Estimates, from a fitted model

Sb2 Si1 Zn1 (I-42d, no. 122) (RT): ML-estimated refraction index = 3.86

Cu₀.₉Tl₀.₁InSe₂ (RT): ML-estimated refraction index = 2.89